Approximate values: calculated results with some random noise added.

With exchange and correlation described by approximate r2SCAN+rVV10 with HSE06 band edges, the valence band discontinuity ΔEv (positive if higher in the film) for ZnAl2S4 (100) covered by CaBr2 (100) is about -0.92 eV.
The approximate r2SCAN+rVV10 with HSE06 band edges number for the conduction band discontinuity ΔEc (positive if higher in the film) of ZrSe3 (001) covered by CuGaSe2 (110) is about 0.24 eV.
The predicted interfacial segregation energy relative to bulk Si0.5Ge0.5 for Ga in place of Ge or Si at the interface of Si0.5Ge0.5 on Si(110) (0.6×10¹⁴ per cm²) (remark: the alloy is an ordered stand-in), using approximate DFT-r2SCAN, is about 0.06 eV.
Question: For the Au–vacancy pair moving on the Ta sublattice in WC-type tantalum(III) nitride (P-6m2, hexagonal), what is the energy of the highest-lying transition state in which the impurity atom moves in approximate DFT-r2SCAN? Answer: 2.4 eV.
For reference, the approximate PBE0 (+1/0) thermodynamic transition level above the valence band edge for the Y(Al)–Ti(Al) center in α-aluminum(III) oxide is 4.8 eV.
Based on approximate r2SCAN+rVV10, the work of interfacial separation for a film of CoSi (100) on Ca3PN (100) (remark: this method failed a lab check: work of separation) is estimated at 2.2 J/m2.
The approximate DFT-HSE06 (+2/+1) thermodynamic transition level above the valence band edge for the As(N)–As(N) center in wurtzite gallium mononitride is about 1.21 eV.
Note on the Ga(Hf)–Ga(Hf) center in monoclinic hafnium zirconate (Pc, monoclinic, alloy with ordered site occupancy) (remark: the host may rearrange around Ga_Hf–Ga_Hf(+1); a lower state of Ga_Hf–Ga_Hf(+1) may be missing; the host may rearrange around Ga_Hf–Ga_Hf(0)): (+1/0) thermodynamic transition level below the conduction band edge with approximate DFT-HSE06 is 4.7 eV.
If you need the grain boundary segregation energy per defect for the B-decorated Σ3(112) GB in Rh (interstitial position 1), approximate r2SCAN (VASP, on a learned potential's structure, coarse mesh) gives about -0.63 eV.
At the approximate DFT-HSE06 level, the E_bind (energy released on pairing) for N(O)⁰ + N(O)⁰ ⇌ (N(O)-N(O))⁰ for the N(O)–N(O) center in beta-gallium sesquioxide (C2/m, monoclinic) is 1.86 eV.
For the conduction band discontinuity ΔEc (positive if higher in the top layer) for 1L-HfS3/1L-MoSTe (remark: unreliable, as it has next to no gap), the approximate r2SCAN+rVV10 with HSE06 band edges value is about -0.75 eV.
What does approximate DFT-r2SCAN give for the energy of the highest-lying transition state in which the impurity atom moves of the Ag–vacancy pair moving on the Al sublattice in fcc aluminium (Fm-3m, cubic)? about 0.86 eV.
With approximate DFT-HSE06, the 3D migration barrier for Al hopping between interstitial positions in diamond-cubic carbon (Fd-3m, cubic, q = +1) is about 0.3 eV.
For the (+1/0) thermodynamic transition level above the valence band edge for O on N's site next to Si on B's site in h-BN (P63/mmc), the approximate PBE0 value is about 2.85 eV.
